The ML-estimated characteristic Debye temperature of P3 Ti2 is 324 kelvin (room temperature).
The ML-estimated characteristic Debye temperature of Ge₀.₀₂₀₈Si₀.₀₀₅₂Al₀.₉₆₆Sn₀.₀₀₈ is 440 kelvin (room temperature).